Estimates for ideal, clean interfaces

Within surrogate r2SCAN+rVV10, a hexagonal Sr (10-10)/hexagonal ScTe (10-10) stack is found to have a work of separation of 0.8 J/m².
Within surrogate r2SCAN+rVV10, P-62m NaO(10-10) on R-3 Ba2BiSbO6(11-20) is found to have a work of separation of 1.3 J/m².
a defect chalcopyrite ZnAl2Se4 (100)/Ruddlesden-Popper Ca3Ti2O7 (100) stack was studied in surrogate r2SCAN+rVV10, where its work of separation equals 0.4 J/m².
Im-3m Na(100) on I41md NbP(101) was studied in surrogate r2SCAN+rVV10, where its work of separation equals 1.7 J/m².
a fcc Pd (111)/tetragonal CoPt (100) stack was studied in surrogate r2SCAN+rVV10, where its work of separation equals 3.8 J/m².